| crystal | symmetry | functional | remark | result |
|---|---|---|---|---|
| LaYGa6 | #123 | ML-r²SCAN | - | imaginary part of the dielectric constant due to interband transitions at 1.5 eV 42.3 |
| Na3Cr(PO4)2 | C2/m | ML-r²SCAN+U | - | predicted minimum vertical gap between the valence and conduction bands 3.54 eV |
| AgBa2ReO6 | #225 | ML-r²SCAN | - | C12 87 GPa |
| Ba2Ca6YZn6 | #10 | ML-r²SCAN | - | imaginary part of the dielectric constant due to interband transitions at 2 eV 8.8 |
| Cs3AgGe4 | Pmmn | ML-r²SCAN | - | B/G 2.14 |
| KMgVS4 | P-3m1 | ML-r²SCAN+rVV10 shifted to the HSE06 gap | - | α_dir(589 nm) 0.1 per μm |
| TlCrGeSe3 | #11 | ML-r²SCAN+rVV10 shifted to the HSE06 gap | - | zero-frequency electronic refractive index 3.52 |
| melt-quenched amorphous SiO2–La2O3–B2O3 (74.2 mol% SiO2, 21.4 mol% La2O3, 4.4 mol% B2O3) | - | ML-r²SCAN with HSE06's shift | a learned potential made the glass; this method failed a lab check | optical constant n at 633 nm 1.711 |
| Pm-3m HoMg(100) on Fmmm Rb2P3(111) | - | ML-r²SCAN+rVV10 with HSE06 band edges | this method failed a lab check; 4f levels left out | Schottky barrier to the valence band 1.10 eV |
| Cd4BeS5 | #82 | ML-r²SCAN and HSE06 | - | piezoelectric voltage constant g_33 maximized over crystal orientation 58 mV m/N |
| Rb2Ba6Sb5HSe | I4/mcm | ML-r²SCAN+rVV10 shifted to the HSE06 gap | - | optical anisotropy Δn (589 nm) 0.27 |
| Rb9Na8Ag3I20 | #2 | ML-r²SCAN shifted to the HSE06 gap with spin–orbit coupling | - | static electronic birefringence 0.0072 |